{"compound": "BaMoO4", "space_group": "I41/amd", "system": "(110) surface, from the bulk band edges", "method": "ML-r2SCAN meta-GGA", "ionization energy [eV]": 7.75}
{"compound": "C3Cl4S2", "space_group": "No. 14", "method": "ML-HSE06 hybrid DFT", "predicted band gap [eV]": 3.17}
{"compound": "RhSb (rhodium antimonide)", "space_group": "No. 198", "system": "(100) face", "method": "ML-RPBE", "adsorption energy of C by RPBE [eV]": 3.79}
{"compound": "O4PPbTl", "space_group": "No. 11", "system": "Pb_i, at the chemical potential limit most favorable to the defect", "method": "ML-r2SCAN with HSE06 band edges", "remark": "further charges may be stable", "formation energy with Fermi level in mid gap [eV]": 2.16}
{"compound": "In0.0625Ga0.9375As0.8125P0.1875/AlxGa1−xAs (x = 0.9375) heterostructure, pseudomorphic on GaAs(001)", "method": "ML-HSE06 with spin–orbit coupling", "remark": "this method failed a lab check", "hole barrier from the first layer into the second [eV]": 0.49}
{"compound": "intermetallic Au3InBi2", "space_group": "No. 166", "method": "ML-r2SCAN+rVV10", "formation energy [eV per atom]": -0.03}
{"compound": "amorphous SiO2/HfO2 with an oxide layer of 75% Mg and 25% Pa", "method": "ML-r2SCAN meta-GGA", "remark": "a learned potential made the glass; this method failed a lab check; the HfO2 is largely crystalline", "threshold shift [V]": -0.265}
{"compound": "a-Fe–Co–Ta–C (55 at.% Fe, 22 at.% Co, 17 at.% Ta and 6 at.% C)", "method": "ML-r2SCAN meta-GGA", "remark": "a learned potential made the glass", "formation energy [eV/atom]": 0.12}
{"compound": "Ca3S2Se", "space_group": "No. 180", "method": "ML-HSE06 hybrid DFT", "predicted band gap [eV]": 3.31}
{"compound": "N3PTi", "space_group": "No. 2", "method": "ML-r2SCAN meta-GGA", "shear modulus [GPa]": 121}
{"compound": "VH2/Si(110) interface", "method": "ML-r2SCAN meta-GGA", "interface energy [J/m²]": 1.03}
{"compound": "MnCr5Ga4", "space_group": "P4/mmm", "system": "(110) surface", "method": "ML-RPBE", "adsorption energy of N by RPBE [eV]": -0.66}
{"compound": "ScZrN2 (scandium zirconium nitride)", "space_group": "No. 166", "system": "(10-14) face", "method": "ML-r2SCAN meta-GGA", "adsorption energy of H2O by r2SCAN [eV]": -0.77}
{"compound": "intermetallic Th3NiPt2", "space_group": "No. 63", "method": "ML-r2SCAN meta-GGA", "remark": "without LO-TO splitting", "highest zone-center phonon [cm⁻¹]": 153}
{"compound": "Ca2LaSiTe2", "space_group": "P-3m1", "method": "ML-r2SCAN meta-GGA", "bulk modulus [GPa]": 43.7}
{"compound": "ordered LiTe0.5S1.5", "space_group": "No. 14", "system": "(100) face", "method": "ML-r2SCAN meta-GGA", "surface energy [J/m²]": 0.20}
{"compound": "intermetallic Pt6AuAl", "space_group": "No. 123", "system": "(210) face", "method": "ML-RPBE", "adsorption energy of N by RPBE [eV]": 0.44}
{"compound": "PrTl2BiO6", "space_group": "P-1", "method": "ML-r2SCAN meta-GGA", "mean linear thermal expansion at 300 K [ppm/K]": 7.6}
{"compound": "crystalline Mo3Ta/a-Al2O3 stack", "method": "ML-r2SCAN meta-GGA", "remark": "a learned potential made the glass", "unrelaxed work of separation [J/m²]": 2.44}
{"compound": "a-Si0.5Y0.5O1.5N0.17/WSe2 monolayer heterojunction", "method": "ML-r2SCAN with hybrid band edges", "remark": "a learned potential made the glass; this method failed a lab check", "electron barrier [eV]": 2.20}
{"compound": "Ag2CdSiTe4", "space_group": "I-4", "system": "carriers: electrons", "method": "ML-HSE06 with spin-orbit coupling where it matters, over all directions", "electron effective mass [electron masses]": 0.123}
{"compound": "YCu2/Si(110) interface", "method": "ML-r2SCAN meta-GGA", "interface energy [J/m²]": -0.17}
{"compound": "TiHf on amorphous Al2O3 with 4.5 O/nm² between them", "method": "ML-r2SCAN meta-GGA", "remark": "a learned potential made the glass", "unrelaxed work of separation [J/m²]": 2.98}
{"compound": "melt-quenched amorphous Ge–Sb–Se (13 at.% Ge, 43 at.% Sb and 44 at.% Se)", "method": "ML-r2SCAN+rVV10", "remark": "a learned potential made the glass", "formation energy [eV/atom]": -0.08}